formula, functional, remark, Schottky barrier Φ_n [eV]
Gd3Si5 on In2AsP(001), ML-r2SCAN with HSE06 band edges, this method failed a lab check; 4f levels left out, -0.25